Machine-learning estimates, not calculations

formula  theory  remark  work of separation [J/m²]
cubic ScAl3(111) deposited on monoclinic MoO2(100)  estimated r2SCAN+rVV10  -  2.18
hexagonal Tc(0001) deposited on NaCl-type KH(110)  estimated r2SCAN+rVV10  this method failed a lab check: work of separation  1.24
R-3m Bi(0001) on Pm-3m NdHg(100)  estimated r2SCAN+rVV10  -  1.7
face-centered cubic Ag(111) deposited on face-centered cubic Pd(111)  estimated r2SCAN+rVV10  -  3.01
tetragonal VNi3(001) deposited on TiO2(112) (I4_1/amd)  estimated r2SCAN+rVV10  this method failed a lab check: work of separation  1.86
tetragonal PdHg(110) deposited on tetragonal Bi2O2Se(101)  estimated r2SCAN+rVV10  this method failed a lab check: work of separation  0.72
pyrite-type PdSb2(110) deposited on trigonal Tm2O2S(0001)  estimated r2SCAN+rVV10  this method failed a lab check: work of separation  0.83
I41md NbP(101) on P4/mmm NbIr(100)  estimated r2SCAN+rVV10  -  4.29
P4/nmm CuMnAs(100) on P-6m2 WN(0001)  estimated r2SCAN+rVV10  -  4.09
CuAu(101) on SrO(110) (rock salt structure)  estimated r2SCAN+rVV10  this method failed a lab check: a work of adhesion's change between two substrates  1.16
orthorhombic LaRh(010) deposited on orthorhombic NiGe(101)  estimated r2SCAN+rVV10  -  2.51
CsCl-type TiTc(110) deposited on trigonal Sb2Te(0001)  estimated r2SCAN+rVV10  -  1.79
hexagonal close-packed Os(10-11) deposited on Chevrel-phase Mo3Te4(10-11)  estimated r2SCAN+rVV10  -  2.35
orthorhombic CaTi2O4(021) deposited on cubic Ir(111)  estimated r2SCAN+rVV10  -  3.92
B2 NdHg(110) deposited on hexagonal BaAg5(11-21)  estimated r2SCAN+rVV10  -  1.62
interface between Bi(0001) and δ-MoN-type MoN(10−10)  estimated r2SCAN+rVV10  this method has passed no lab check, and failed one on pairs that react  0.75
rock-salt ThGe(100) deposited on α-W(100)  estimated r2SCAN+rVV10  -  3.53
yellow TlI(001) deposited on perovskite KTaO3(110)  estimated r2SCAN+rVV10  -  0.56
cubic PbTe(111) deposited on rhombohedral Sr3P2O8(0001)  estimated r2SCAN+rVV10  -  0.41
P6/mmm NbAu2(10-11) on Cmc21 SrBi2Ta2O9(110)  estimated r2SCAN+rVV10  this method failed a lab check: work of separation  1.61
Rh(001) on CoO-ended PtCoO2(01−11) (delafossite structure)  estimated r2SCAN+rVV10  this method has passed no lab check, and failed one on pairs that react  2.98
cubic LiBr(100) deposited on hexagonal ZnO(11-20)  estimated r2SCAN+rVV10  -  1.25
cubic PbTe(110) deposited on tetragonal Ca4As2O(001)  estimated r2SCAN+rVV10  -  0.58
olivine-type BeAl2O4(100) deposited on tetragonal ZnCN2(100)  estimated r2SCAN+rVV10  -  1.57
cubic SrMg(100) deposited on tetragonal AlInP2(001) [zincblende (100)]  estimated r2SCAN+rVV10  this method failed a lab check: work of separation  1.82
cubic SrPd2(110) deposited on face-centered cubic Au(110)  estimated r2SCAN+rVV10  -  2.5
Cmmm BiTi8O7(010) on P21/m HfTe3(001)  estimated r2SCAN+rVV10  -  1.25
face-centered cubic Rh(111) deposited on orthorhombic Ca2Ge(001)  estimated r2SCAN+rVV10  this method failed a lab check: work of separation  2.68
R-3m PdCoO2(01-12) on P21/m TaS3(10-2)  estimated r2SCAN+rVV10  -  0.58
cubic LaNi2(111) deposited on body-centered cubic Mo(110)  estimated r2SCAN+rVV10  -  2.98
interface between Pt(001) and orthorhombic perovskite-type YAlO3(001)  estimated r2SCAN+rVV10  this method failed a lab check: a work of adhesion's change between two substrates  1.64
rhombohedral Ni3C(01-12) deposited on orthorhombic RuP2(010)  estimated r2SCAN+rVV10  this method failed a lab check: work of separation  3.45